- Ba4PdIn in P2_1/m: ML-r²SCAN highest plasma frequency 1.96 eV
- TiNb3Al2Se2 in P3m1: ML-r²SCAN Young's modulus 123 GPa
- La2Cu(CrO4)2(SeO3)2 in P-1: ML-r2SCAN and HSE06 strongest infrared line 785 cm-1
- GdPtZn2 in Cmcm: ML-r²SCAN lead of parallel spins over the best other order -2 meV per magnetic atom
- IrBiO5 in Cc: ML-r²SCAN largest atomic moment 0.60 μB
- Y5ZrRh6 in Immm: ML-r²SCAN interband ε2 (0.75 eV) 40.4
- BiSbSe4 in C2/m: ML-DD-r2SCANH excess of the least direct gap over the band gap by DD-r2SCANH 0.250 eV
- Zr2Y in Pnma: ML-r²SCAN states at the Fermi level 1.04 per eV per atom
- Sb2NiSe2O4 in C2/m, temperature: 300 K: ML-r2SCAN+rVV10 median free path (heat carriers) 42 nm
- BaGe3(AsO3)4 in C2: ML-r2SCAN+U vibrational free energy (298 K) 30 meV/atom
- Sr5CaGeTe4 in P4/n: ML-r2SCAN+rVV10 estimated least direct gap slope with log volume 2.12 eV
- V3Cr3Ga2 in P-6m2: ML-r²SCAN lead of parallel spins over the best other order -293 meV per magnetic atom
- LiPd2Zn3 in P4/mmm: ML-r2SCAN+rVV10 states at Fermi level 0.294 per eV per atom
- AgPd5Pt6Rh in R-3: ML-r²SCAN resistivity times mean free path 8.4 ×10⁻¹⁶ Ω m²
- Y3ScO6 in C2/m: ML-r²SCAN estimated gap slope with log volume -1.36 eV
- VPdO2 in Im-3m: ML-r2SCAN+U size of the spin polarisation at Fermi level 2.3 %